These calculated values have been blurred a little, so none is exact.

According to approximate r²SCAN, the transition level above valence band (0/-3) for a vacancy–N defect pair (VSc–NO) in cubic scandia equals 2.6 eV.
In the case of a La vacancy (VLa) in rhombohedral LAO, the transition level above valence band (-2/-3) from approximate HSE is about 0.70 eV.
As for Si vacancy in ZrSiO4 (I41/amd) (remark: v_Si(0) can rearrange into a lower defect; the host may rearrange around v_Si(0); the host may rearrange around v_Si(-1); v_Si can rearrange into a lower defect), the transition level above valence band (0/-1) with approximate r²SCAN comes out at 1.20 eV.
[approximate PBE0] The transition level above valence band (0/-2) for a H–B defect pair (Hᵢ–B_Si) in α-quartz silica (remark: B_Si–H_i(-2) is lower with its parts further apart; the host may rearrange around B_Si–H_i(-2)) is about 7.55 eV.
The approximate PBE0 data give the transition level above valence band (-2/-3) for a Li–C defect pair (LiAl–CN) in w-aluminum nitride (remark: C_N–Li_Al can rearrange into a lower defect) as about 4.5 eV.
The approximate PBE0 number for the transition level above valence band (+1/0) of Sn on Si's site next to interstitial Li in α-quartz SiO2 (P3221) is about 4.89 eV.
Question: For a H–Mo defect pair (Hᵢ–Mo_W) in tungstenite (tungsten disulfide) (P6₃/mmc, #194), what is the transition level above valence band (+1/0) in approximate HSE? Answer: about 0.87 eV.
The approximate PBE0 result for the transition level above valence band (+1/0) of a vacancy–Al defect pair (VO–AlSi) in zircon-type hafnium silicate is 4.3 eV.
Applied to a H–Ca defect pair (Hᵢ–Ca_Hf) in monoclinic hafnia, approximate PBE0 gives the transition level above valence band (-1/-3) as 5.26 eV.
The table lists the approximate r²SCAN transition level above valence band (-1/-2) for a vacancy–N defect pair (VGa–NAs) in zinc blende gallium arsenide (F4̄3m, #216) as 1.0 eV.
Modelling Zn on Ga's site next to Zn on Ga's site in beta-Ga2O3 (C2/m) with approximate r²SCAN, one finds that the transition level above valence band (0/-1) is 0.5 eV.
The value we adopt for the approximate PBE0 transition level above valence band (+1/0) of a Si–B defect pair (SiAl–BAl) in wurtzite aluminum nitride is about 5.57 eV.
Our approximate PBE0 estimate of the transition level above valence band (+1/0) for a H–Ca defect pair (Hᵢ–Ca_Y) in bixbyite yttria is about 0.8 eV.
